Estimated by a model fitted to DFT

Q: What does ML-predicted r2SCAN+rVV10 give for NiF2(100) (P42/mnm)/SrHCl(001) (P4/nmm)?
A: The work of separation W_sep is 0.3 J m⁻².

Q: What does ML-predicted r2SCAN+rVV10 give for Re(10-10) (P63/mmc)/NbAs(001) (I41md)?
A: The work of separation W_sep is 4.8 J m⁻².

Q: What does ML-predicted r2SCAN+rVV10 give for Ta5N6(0001) (P63/mcm)/CdCN2(01-12) (R-3m) (remark: this method failed a lab check: work of separation)?
A: The work of separation W_sep is 2.1 J m⁻².

Q: What does ML-predicted r2SCAN+rVV10 give for I4/mmm Gd2BiO2(001) on R-3m Sb(0001)?
A: The work of separation W_sep is 1.6 J m⁻².